Approximate values from a learned model for real and hypothetical materials:

When a (001)-oriented surface of LaFeSb$_{2}$ [P4/nmm, #129] is calculated with ML-r2SCAN+rVV10, the surface energy is 1.00 J/m2.

We ran ML-r2SCAN+rVV10 on a (10$\bar{1}$)-oriented surface of TiMnSi$_{4}$ [P2, #3] and found that its surface energy is 2.08 J/m2.

When a (10$\bar{1}$1)-oriented surface of YNbSe$_{2}$ [P$\bar{3}$m1, #164] is calculated with ML-r2SCAN+rVV10, the surface energy is 0.96 J/m2.

We ran ML-DFT-r2SCAN on the (013) surface of BaPd2Sn [Pnma] and found that its surface energy is 0.75 J/m2.